These calculated values have been blurred a little, so none is exact

wurtzite AlN, Be on Al's site next to Y on Al's site; approximate HSE06 (remark: the host may rearrange around Be_Al–Y_Al(+1)); +1/0 ionization level above the VBM 0.6 eV
HfO2, Ag on interstitial sites [+1], polar orthorhombic; approximate HSE06; energy barrier for diffusion (excluding formation) (along [0 0 1]) 1.62 eV
α-Al2O3, C at a site normally held by O next to substitutional F on the O site; approximate HSE06; binding energy for E_F pinned at the conduction band's bottom 0.72 eV
Hf0.5Zr0.5O2 in hafnia's polar orthorhombic form, with Hf and Zr in alternate (001) planes, C on O's site next to a vacancy of O; approximate HSE06 (remark: the host may rearrange around C_O–v_O(+6); C_O–v_O(+6) may not be converged); +6/+3 level relative to the VBM 2.66 eV
wurtzite GaN, O substituting for N as a nearest neighbour of substitutional As on the N site; approximate HSE06; binding energy (positive if they attract) (between neutral defects) -0.45 eV
beta-Ga2O3 [C2/m], nearest-neighbour pair of a single F atom replacing O and N occupying one O site; approximate HSE06 (remark: F_O–N_O(+4) may not be converged); transition level above valence band (+4/+2) 0.19 eV
α-quartz SiO2, single F interstitial immediately neighbouring substitutional Ge on the Si site; approximate HSE06 (remark: Ge_Si–F_i can rearrange into a lower defect; F_i can rearrange into a lower defect); reaction energy gain for Ge_Si(0) + F_i(0) → Ge_Si–F_i(0) -0.19 eV